Machine-learning estimates for known or invented materials (not first-principles results):

Calculations on Na(110) on MgGa2O4(001) (spinel structure) with ML-r²SCAN+rVV10 with HSE06 band edges yield a ΦBn of 0.4 eV.
Calculations on CaTi2IrO8 (No. 65) with ML-r²SCAN yield a conduction-band effective mass of 2.4 m₀.
Calculations on NaDyMnWO6 (No. 4) with ML-r²SCAN yield a bulk modulus of 133 GPa.
With ML-r²SCAN, we obtain for the gallium–zirconium anti-site defect pair in Zr2Ga4C5 (No. 166) (charge: 0) an E_f (close antisite pair) of 3.0 eV.